Machine-learning estimates, not calculations

crystal; symmetry; case; method; remark; result
SiO2; P3221; Fe interstitial carrying total charge +3, α-quartz; surrogate r2SCAN; -; hopping barrier for long-range diffusion 0.24 eV
monoclinic Ga2O3; -; nearest-neighbor pair of substitutional Te on the O sublattice and a F_O substitution; surrogate HSE06; shallow levels aren't counted; ε(+5/+3) referenced to the valence band edge 0.6 eV